Surrogate-model predictions

Formula, Space group, System, Functional, Result
baddeleyite-type HfO2, -, K_Hf substitutional defect paired with an extra Fe atom between lattice sites at nearest-neighbour distance, ML-predicted HSE06, stabilization energy of the pair in K_Hf(-1) + Fe_i(+3) → K_Hf–Fe_i(+2) 1.68 eV
B4 ZnO, -, nearest-neighbour configuration of In occupying one Zn site and one Fe atom in an interstitial position, ML-HSE06, binding energy of the pair in charge state +1 -0.02 eV
4H-SiC, -, one Ti atom in place of a host Si atom paired with Cl occupying one C site at nearest-neighbour distance, estimated HSE06, binding energy associated with Cl_C(-1) + Ti_Si(0) → Cl_C–Ti_Si(-1) 1.51 eV
wurtzite GaN, P63mc, nearest-neighbour configuration of Cd substituting for Ga and Ti at a site normally held by Ga, ML-HSE06, binding energy (positive if they attract) (Cd_Ga(0) + Ti_Ga(+1) → Cd_Ga–Ti_Ga(+1)) 0.25 eV
"Hf0.5Zr0.5O2 in hafnia's polar orthorhombic form, with Hf and Zr in alternate (001) planes", -, Al_Zr substitutional defect adjacent to In on the Zr sublattice, surrogate HSE06, equilibrium binding energy at the conduction band's bottom 0.03 eV
beta-Si3N4, P63/m, "Hf on Si's site next to interstitial vanadium (V, which isn't a vacancy)", ML-predicted HSE, "pair binding energy ((Hf_Si-vanadium_i)^{×} from Hf_Si^{×} + vanadium_i^{×}, positive means attraction) 0.94 eV"
rock-salt MgO, -, Na_Mg-S_O pair, surrogate HSE06, binding energy (positive if they attract) (between neutral defects) 1.09 eV
β-Ga2O3, -, Li-on-Ga substitution and the Cu interstitial on neighbouring sites, ML-estimated HSE06, binding energy (positive if they attract) (between neutral defects) 5.99 eV
zircon (ZrSiO4), -, Al_Si-Ti_Si complex, ML-predicted HSE06, binding energy for E_F pinned at mid-gap 0.05 eV
germanium, -, complex of Mo replacing a Ge atom and a Li interstitial, ML-HSE06, binding energy of the +2 complex -0.09 eV
θ-Al2O3, -, Hf_Al-In_Al pair, surrogate HSE06, fixed-charge binding energy (q = +1) 0.03 eV
monoclinic ZrO2, -, nearest-neighbour configuration of the Cu_i defect and a vacant O site, estimated HSE06, binding energy with the Fermi level at mid-gap 0.26 eV
diamond cubic Si, -, "complex of an extra, interstitial F atom and a Li interstitial", ML-estimated HSE06, binding energy of the neutral pair 1.57 eV
diamond, -, Mn_i-O_i pair, ML-estimated HSE06, "complex binding energy, Mn_i(0) + O_i(0) → Mn_i–O_i(0) 3.35 eV"